Formula	Space group	Functional	Interband ε<sub>2</sub> at 1 eV
Au<sub>5</sub>Ga<sub>6</sub>ScY<sub>3</sub>La<sub>4</sub>	No. 8	ML-DFT (r2SCAN)	37.0
Ta<sub>5</sub>Zr<sub>2</sub>GeSi<sub>2</sub>	No. 127	ML-DFT (r2SCAN)	32.5
AgNpSb<sub>2</sub>	No. 129	ML-DFT (r2SCAN)	23.8
Nb<sub>3</sub>Y<sub>15</sub>C<sub>3</sub>N<sub>13</sub>	No. 143	ML-DFT (r2SCAN)	14.5
Pd<sub>8</sub>Y<sub>3</sub>Sb<sub>4</sub>	No. 225	ML-DFT (r2SCAN)	29.0
ordered Ta<sub>0.5</sub>Nb<sub>0.5</sub>Zr<sub>3</sub>	No. 123	ML-DFT (r2SCAN)	43.4
Sn<sub>3</sub>Rh<sub>2</sub>Pd<sub>2</sub>	No. 2	ML-DFT (r2SCAN)	29.6
La<sub>4</sub>Si<sub>7</sub>SnAu<sub>12</sub>	No. 191	ML-DFT (r2SCAN)	31.0
Sr<sub>2</sub>Cu<sub>4</sub>Ge<sub>3</sub>Ga	No. 115	ML-DFT (r2SCAN)	23.8
MnPdScGe	No. 47	ML-DFT (r2SCAN)	33.9
VCo<sub>2</sub>NiSc<sub>4</sub>	No. 166	ML-DFT (r2SCAN)	24.5
Ca<sub>2</sub>Gd<sub>2</sub>O	No. 139	ML-DFT (r2SCAN)	24.5
Rh<sub>4</sub>InZn<sub>12</sub>Al<sub>2</sub>La<sub>3</sub>	No. 166	ML-DFT (r2SCAN)	41.1
AlPd<sub>2</sub>ZrSr	No. 119	ML-DFT (r2SCAN)	24.6
Al<sub>5</sub>FeZr<sub>3</sub>	No. 164	ML-DFT (r2SCAN)	35.4
AgSr3Al8	P1	ML-DFT (r2SCAN)	43.3